Surrogate-model predictions

estimated DFT (r2SCAN) predicts that migration of the Ca interstitial in 4H-carborundum (+2 charge state) has a migration barrier of 2.45 eV.